Machine-learning estimates, not calculations

* Pb(001) on CeO2(111) (fluorite structure): ML-predicted r2SCAN+rVV10 (remark: this method failed a lab check: a work of adhesion's change between two substrates) separation work 0.68 J/m2
* P6_3/mmc Mg (10-10) covered by Fd-3m LaRu2 (111): ML-predicted r2SCAN+rVV10 ideal work of separation (W_sep) 1.91 J/m2
* P31c Si3N4 (10-10) covered by P4/mmm PdHg (111): ML-predicted r2SCAN+rVV10 (remark: this method failed a lab check: work of separation) ideal work of separation (W_sep) 1.85 J/m2
* R-3m Y2C(0001) on Immm V3B4(001): ML-predicted r2SCAN+rVV10 ideal work of separation (W_sep) 2.75 J/m2
* F-43m ZnTe (110) covered by I4/mcm Ta2Ni (110): ML-predicted r2SCAN+rVV10 (remark: this method failed a lab check: work of separation) ideal work of separation (W_sep) 2.2 J/m2
* P6_3/mmc Cr2AlC (0001) covered by P3_121 IrGe4 (10-11): ML-predicted r2SCAN+rVV10 ideal work of separation (W_sep) 3.76 J/m2
* P6/mmm ThNi2(10-10) on Fm-3m K2S(110): ML-predicted r2SCAN+rVV10 (remark: this method failed a lab check: work of separation) ideal work of separation (W_sep) 1.14 J/m2
* F-43m CdTe (100) covered by Pn-3m Ag2O (100): ML-predicted r2SCAN+rVV10 ideal work of separation (W_sep) 1.27 J/m2